crystal, functional, remark, separation energy per unit area [J/m2]
bilayer CrAgP2Se6, ML-r2SCAN+rVV10, this method failed a lab check, 0.262
stack of two AlTe monolayers, ML-r2SCAN+rVV10, this method failed a lab check, 0.215
bilayer ThNiTe4, ML-r2SCAN+rVV10, this method failed a lab check, 0.346
stack of two Zn3In2Se6 monolayers, ML-r2SCAN+rVV10, this method failed a lab check, 0.352
bilayer NaTaCl6, ML-r2SCAN+rVV10, this method failed a lab check, 0.217
bilayer ZrTiS4, ML-r2SCAN+rVV10, this method failed a lab check, 0.296
stack of two ZrPdTe monolayers, ML-r2SCAN+rVV10, this method failed a lab check, 0.425
stack of two V2Te2O7F2 monolayers, ML-r2SCAN+rVV10, this method failed a lab check, 0.795